Estimated by a model fitted to DFT

tetragonal ZrO2(101) on top of Ba2ZnAs2(010) by ML-estimated r²SCAN+rVV10 -> separation work 0.69 J m⁻²
Mo3Te4(10-11) on top of TbHg(110) by ML-estimated r²SCAN+rVV10 -> separation work 1.68 J m⁻²
Pm-3m NdZn(110) on Pnnm FeAs2(010) by ML-estimated r²SCAN+rVV10 (remark: this method failed a lab check: work of separation) -> separation work 2.08 J m⁻²
TmMg(100) on top of CuAu(110) by ML-estimated r²SCAN+rVV10 -> separation work 3.28 J m⁻²
fcc Co(111) on top of Ti3Ge(101) by ML-estimated r²SCAN+rVV10 -> separation work 3.94 J m⁻²
cubic CdS(110) on top of DyCl3(010) by ML-estimated r²SCAN+rVV10 -> separation work 0.18 J m⁻²
ZnTe(110) on top of GdAlO3(001) by ML-estimated r²SCAN+rVV10 -> separation work 0.59 J m⁻²
K(110)/α-MoB-type WB(112) interface by ML-estimated r²SCAN+rVV10 (remark: this method has passed no lab check, and failed one on pairs that react) -> ideal work of separation (W_sep) 1.22 J m⁻²
Pm-3m CuAu3(111) on P-3m1 Tm2O2S(0001) by ML-estimated r²SCAN+rVV10 (remark: this method failed a lab check: work of separation) -> separation work 0.95 J m⁻²
Hf3AlN(021) on top of ZrH2(101) by ML-estimated r²SCAN+rVV10 -> separation work 2.9 J m⁻²
B13C2(0001) on top of Pt(100) by ML-estimated r²SCAN+rVV10 -> separation work 5.01 J m⁻²
tetragonal MoO2(101) on top of ThN(110) by ML-estimated r²SCAN+rVV10 -> separation work 3.07 J m⁻²
V3Si(100) on top of KF(100) by ML-estimated r²SCAN+rVV10 (remark: this method failed a lab check: work of separation) -> separation work 0.57 J m⁻²
Fe(110) on top of ScPO4(110) by ML-estimated r²SCAN+rVV10 (remark: this method failed a lab check: work of separation) -> separation work 1.01 J m⁻²
Au(111) on top of LaCuO3(11-20) by ML-estimated r²SCAN+rVV10 -> separation work 1.39 J m⁻²
Tl(0001) on top of CaCrO4(100) by ML-estimated r²SCAN+rVV10 (remark: this method failed a lab check: work of separation) -> separation work 0.49 J m⁻²
I4/mmm NbGa3(101) on P4/mmm TiAl(101) by ML-estimated r²SCAN+rVV10 -> separation work 3.27 J m⁻²
Co2MnGa(110) on top of CsPbF3(110) by ML-estimated r²SCAN+rVV10 (remark: this method failed a lab check: work of separation) -> separation work 0.93 J m⁻²
P4/mmm TiAl(101) on P-421c Pd4Se(110) by ML-estimated r²SCAN+rVV10 -> separation work 4.58 J m⁻²
TiGe2(001) on top of hexagonal La(0001) by ML-estimated r²SCAN+rVV10 -> separation work 2.46 J m⁻²
Mo3Ge(100) on top of Xe(100) by ML-estimated r²SCAN+rVV10 (remark: this method failed a lab check: work of separation) -> separation work 0.29 J m⁻²
P-3m1 Ti2O(01-11) on P63/mmc MoS2(0001) by ML-estimated r²SCAN+rVV10 (remark: this method failed a lab check: work of separation) -> separation work 1.49 J m⁻²
TiSi(001) on top of ScGe(010) by ML-estimated r²SCAN+rVV10 -> separation work 2.19 J m⁻²
P21/m PbTi3O7(001) on P-3m1 Sm2O2S(0001) by ML-estimated r²SCAN+rVV10 -> separation work 1.86 J m⁻²